Rough figures, taken from calculations and perturbed at random.

Checked the approximate r²SCAN+rVV10 with HSE06 band edges valence offset (film less substrate) for a film of HfS2(0001) on TbAsO4(100) (remark: 4f levels left out) and got about 2.29 eV.
Evaluating the transition level above valence band (+1/0) for a Ta dopant on a Zr site in monoclinic zirconium(IV) oxide with approximate DFT-r2SCAN gives about 3.3 eV.
Result for Ba on Hf's site next to W on Hf's site in monoclinic HfO2 (P21/c) (remark: the host may rearrange around Ba_Hf–W_Hf(+2)), approximate PBE0 level, transition level above valence band (+2/+1): 1.61 eV.
The valence offset (film less substrate) that approximate r²SCAN+rVV10 with HSE06 band edges assigns to a film of rhombohedral GeTe(11-20) on ferroelectric orthorhombic ZrO2(110) is 3.92 eV.
Note that the approximate DFT-r2SCAN segregation energy (from the interior of Si0.75Ge0.25) for As in place of Ge or Si at the interface of Si on Si0.75Ge0.25(001) (1.66×10¹⁴ per cm²) (remark: the alloy is an ordered stand-in) is -0.03 eV.
